Approximate values from a learned model for known or invented materials:

## Y3WO6(InO3) (P63, hexagonal)
ML-r²SCAN results
shear modulus μ: 64 GPa

## amorphous ZrO2 with a Pt3Nb metal gate
ML-r²SCAN results
remark: a learned potential made the glass
rigid work of separation: 2.2 J/m²

## Th3ScInPt (P4/nmm)
ML-r²SCAN results
bulk elastic modulus: 76 GPa

## Mn2Co9Sn2O (R-3m, rhombohedral)
ML-r²SCAN results
bulk elastic modulus: 165 GPa